Formula & Symmetry & System & Functional & Remark & Transition level above valence band (0/-1) [eV] \\
\hline
CaGe2O5 & Pbam & Al_Ge center & ML-r2SCAN with HSE06 band edges & further charges may be stable & 1.50 \\
YSc2N3 & P-3m1 & Zr on Y's site & ML-DD-RSH-CAM & further charges may be stable & 1.37 \\
Mg2Be12C3N5 & P21 & Mg_i center & ML-HSE & further charges may be stable & 2.00 \\
GaAlAs2 & P-4m2 & As on Ga's site & ML-DD-RSH-CAM & further charges may be stable & 2.00 \\
BaGe(PO4)2 & C2/m & C on O's site & ML-r2SCAN with HSE06 band edges & further charges may be stable & 3.65 \\
Al19BiC8S14 & R-3m & Bi on Al's site & ML-r2SCAN with HSE06 band edges & further charges may be stable & 1.28 \\
Zr3O3N2 & Cm & V_N center & ML-HSE & further charges may be stable & 3.67 \\
Li2Mg3F8 & C2/m & O_F center & ML-r2SCAN with HSE06 band edges & further charges may be stable & 4.83 \\